Estimated by a model fitted to DFT

formula; method; remark; work of separation [J/m²]
AcOBr (001) [P4/nmm] covered by Hf2Si (001) [I4/mcm]; ML-r²SCAN+rVV10; this method failed a lab check: work of separation; 0.73
Rb2TeCl6 (100) [Fm-3m] covered by TiW (100) [Fd-3m] [bcc (100)]; ML-r²SCAN+rVV10; this method failed a lab check: work of separation; 0.58